* Rb5YO4 (Pmmn), Y self-interstitial: ML-r2SCAN with HSE06 band edges (remark: further charges may be stable) transition level ε(+1/0) measured from the VBM 3.1 eV
* Zr6Ta8Al14Re4Mo7 (R-3m): ML-DFT (r2SCAN) estimated bandgap energy 0.0 eV
* Cu3IrO5 (P21), Ir and Cu on each other's sites, charge: 0: ML-DFT (r2SCAN) swap energy ΔE_swap for two nearby atoms 0.8 eV
* Zr3Al12Sn3As6O41 (P4_2mc): ML-hybrid DFT (HSE06) ε_inf 3.8
* Ca2MgF6 (Cmce): ML-r2SCAN and HSE06 static k value 8
* 1L-WSSe (S side down) contacted by Sb (01-12): ML-r2SCAN+rVV10 with HSE06 band edges (remark: this method failed a lab check) n-type Schottky barrier 0.4 eV
* Hf7ZrMn21N15(11-20) surface (P3m1): ML-BEEF-vdW, on RPBE's structures E_ads(S) from BEEF-vdW -2.8 eV
* I4_1/amd HfSiO4 (101) covered by I4/mmm K2MgH4 (001): ML-r2SCAN+rVV10 with HSE06 band edges valence band offset (K2MgH4 relative to HfSiO4) 1.4 eV
* Ca2SiO4 (Pc): ML-DFT (r2SCAN) effective mass (holes) 9 m₀
* a-Bi0.51Ta0.49O1.99: ML-r2SCAN+rVV10 (remark: a learned potential made the glass) formation energy E_f -2.3 eV per atom
* Ni2HfZrS6 (C2/m): ML-r2SCAN+rVV10 effective mass (holes) 1.0 m₀
* amorphous SiO2/HfO2 gate stack with 75% Be–25% W oxide dipole layer: ML-DFT (r2SCAN) (remark: a learned potential made the glass; this method failed a lab check; the HfO2 is largely crystalline) shift in threshold voltage 0.10 V